## CrB₄ (101)/CaPtF₆ (011̄2) Schottky contact
ML-r²SCAN+rVV10 with HSE06 band edges results
remark: this method failed a lab check
hole barrier: 3.3 eV